At the ML-r²SCAN+rVV10 with HSE06 band edges level, F on the S site in MoSeS in R3m (remark: further charges may be stable) shows a (0/-1) CTL above the VBM of 1.26 eV.
At the ML-r2SCAN meta-GGA level, a neutral B vacancy in Ca2BN2F in P4mm (B-rich) shows a formation energy E_f of 5.03 eV.